Estimated by a model fitted to DFT

P on Te's site next to Y on Zn's site in zinc-blende ZnTe was studied in surrogate HSE06, where its binding energy for all-neutral constituents equals 2.89 eV.
Within ML-HSE06, Ge substituting for Si paired with Mg substituting for Si in diamond cubic Si [Fd-3m] is found to have a binding energy of the neutral pair of 0.31 eV.
The first-neighbour pair formed by B on the W sublattice and substitutional O on the S site in 2H-WS2 [P63/mmc] was studied in ML-predicted HSE06 (remark: shallow levels aren't counted), where its energy of the 0/-1 transition below the conduction band bottom equals 1.32 eV.
The Te_O-V_O pair in HfZrO4 [Pc] (an ordered alloy) was studied in surrogate HSE06 (remark: shallow levels aren't counted), where its ε(0/-2) referenced to the valence band edge equals 5.05 eV.